Estimates, from a fitted model

# ML-estimated energy gap [eV]
Na3WO4F, 5.1
Sn0.5Ge0.5S, 1.4
Ho0.6Tm1.4O3 (Ia-3, #206), 5.3
Ag6AsS5Br, 1.4
Tb2RuMgO6, 1.0
Tl2NiBa2O6, 1.5
Li2CeAs0.06P1.94, 0.9
CsScTe2, 1.8
Cs3Na11Au2Se10, 2.0
RbTb0.98Dy0.02Se2, 2.9
CdCu2GeSe3.84S0.16, 1.3
AlSb0.99P0.01, 1.6
BeMgGe2P4 (I-4, #82), 2.0
FeAg2GeSe2O2, 1.6
FeAs4S7, 1.4
NiIn0.35Cr0.65O2, 1.6
MgO7, 2.3
TaS0.0445O0.8455I, 1.2
CsCuGeS3, 2.2
Zr2Zn9B6S22 (P-1, #2), 2.6
Li3Zn(BO2)5, 4.7
Sc2AlN3 (C2/c), 2.6
Ag2AlSe2S, 2.0
Mg9K2Cd3Te13, 2.5
Ca7H7N5, 2.6
Na2In2SnSe6, 2.2
MoS0.67Se1.33, 1.7
YAgGeS4, 2.6
SeO, 3.1
SrCu2S2, 2.5
CsZn2BBr2O3, 6.0
La3AsSe5Br2, 2.0